Within ML-r2SCAN, a-Al2O3 covered by crystalline Mg3ZrC4, with 2 interfacial O atoms per nm² (remark: a learned potential made the glass; this method failed a lab check) is found to have an effective work function of 3.38 eV.
a-ZrO2 covered by crystalline Mo3WN4 was studied in ML-r2SCAN (remark: a learned potential made the glass; this method failed a lab check), where its effective work function equals 3.99 eV.
Within ML-r2SCAN, a-ZrO2 covered by NbSi (remark: a learned potential made the glass; this method failed a lab check) is found to have an effective work function of 4.03 eV.
Within ML-r2SCAN, a-Al2O3 covered by LuTc (remark: a learned potential made the glass; this method failed a lab check) is found to have an effective work function of 3.45 eV.